RbLuO2(10-14) [R-3m] on a ZrO2(001) [P4_2/nmc] substrate, coincidence cell 2 by ML-r²SCAN+rVV10 (remark: this method failed a lab check) → separation work 1.07 J/m²
LaSn3(111) [Pm-3m] on a SiC2N4(110) [Pn-3m] substrate by ML-r²SCAN+rVV10 (remark: this method failed a lab check) → separation work 0.56 J/m²
I41md NbP(001) on R3m GeTe(11-20) by ML-r²SCAN+rVV10 (remark: this method failed a lab check) → separation work 2.88 J/m²
Pm-3m AuZn(100) on P63/mmc Ru(0001) by ML-r²SCAN+rVV10 (remark: this method failed a lab check) → separation work 3.55 J/m²
GdTaO4(010) [P2/c] on a PdO(100) [Fm-3m] substrate by ML-r²SCAN+rVV10 (remark: this method failed a lab check) → separation work 1.24 J/m²
TbTe(100) [Fm-3m] on a LiTa3O8(010) [C2/c] substrate by ML-r²SCAN+rVV10 (remark: this method failed a lab check) → separation work 1.20 J/m²
Nb(100) [Im-3m] on a CdS(10-10) [P6_3mc] substrate by ML-r²SCAN+rVV10 (remark: this method failed a lab check) → separation work 2.28 J/m²
Rh(110) [Fm-3m] on a ZrRh3(111) [Pm-3m] substrate by ML-r²SCAN+rVV10 (remark: this method failed a lab check) → separation work 5.14 J/m²